1. junction between Ba$_{0.5}$Sr$_{0.5}$TiO$_3$ and Sr$_{0.5}$Ca$_{0.5}$ZrO$_3$ (substrate: NdScO$_3$(001)): an ML model of a dielectric-dependent hybrid+SOC (remark: this method failed a lab check) VBO (Ba$_{0.5}$Sr$_{0.5}$TiO$_3$ − Sr$_{0.5}$Ca$_{0.5}$ZrO$_3$) 0.9 eV
2. glassy Si$_{21.5}$Mg$_{9.1}$Ti$_{5.8}$O$_{63.6}$: ML-DFT-r2SCAN (remark: a learned potential made the glass) predicted band gap including tail states 3.2 eV
3. Sr(111) coating on PdSi(011) (MnP type): ML-r2SCAN+rVV10 (remark: this method failed a lab check) work of interfacial separation per unit area 2.2 J m⁻²
4. BaCuGaP$_2$ (space group Cccm): ML-HSEsol predicted bandgap 0.3 eV